# Output of a DFT surrogate for possibly hypothetical materials (not simulated directly)

In–Ge–S glass (7 at.% In, 16 at.% Ge and 77 at.% S) was studied in ML-r2SCAN+rVV10 (remark: a learned potential made the glass), where its formation energy per atom equals -0.19 eV atom⁻¹.
Within ML-DFT (r2SCAN), Co–Ta glass (76 at.% Co and 24 at.% Ta) (remark: a learned potential made the glass) is found to have a formation energy per atom of 0.05 eV atom⁻¹.
Within ML-r2SCAN+rVV10, Si-Zr-B-O-N glass (cation ratio Si:Zr:B = 69:24:7, N/(N+O) = 0.26) (remark: a learned potential made the glass) is found to have a formation energy per atom of -2.52 eV atom⁻¹.
B-Sr-Al-Si-O-N glass (cation ratio B:Sr:Al:Si = 33:29:22:16, N/(N+O) = 0.19) was studied in ML-r2SCAN+rVV10 (remark: a learned potential made the glass), where its formation energy per atom equals -2.67 eV atom⁻¹.
SiGeBOx glass (Si:Ge:B = 53:35:12) was studied in ML-r2SCAN+rVV10 (remark: a learned potential made the glass), where its formation energy per atom equals -2.47 eV atom⁻¹.
Within ML-r2SCAN+rVV10, TaZnGaWOx glass (Ta:Zn:Ga:W = 65:14:13:8) (remark: a learned potential made the glass) is found to have a formation energy per atom of -2.72 eV atom⁻¹.
Ge–As–Se glass (25 at.% Ge, 5 at.% As and 70 at.% Se) was studied in ML-r2SCAN+rVV10 (remark: a learned potential made the glass), where its formation energy per atom equals -0.15 eV atom⁻¹.
Within ML-r2SCAN+rVV10, tin silicon oxide glass (Sn0.57Si0.43O2) (remark: a learned potential made the glass) is found to have a formation energy per atom of -2.20 eV atom⁻¹.